Machine-learning estimates, not calculations

Formula & Symmetry & Case & Functional & Result \\
\hline
4H-SiC & - & Be-Mg pair (Be$_\text{i}$–Mg$_\text{Si}$) & ML-predicted HSE06 hybrid DFT & binding energy for (Mg$_\text{Si}$-Be$_\text{i}$)$^{•}$ formed from Mg$_\text{Si}$′ + Be$_\text{i}^{••}$ (energy cost of separating the pair) 2.32 eV \\
rhombohedral LaAlO$_3$ & R$\bar{3}$c, rhombohedral & Se-As pair (Se$_\text{O}$–As$_\text{Al}$) & estimated HSE06 hybrid DFT & binding energy for (As$_\text{Al}$-Se$_\text{O}$)$^{••••}$ formed from As$_\text{Al}^{••}$ + Se$_\text{O}^{••}$ (energy cost of separating the pair) -0.36 eV \\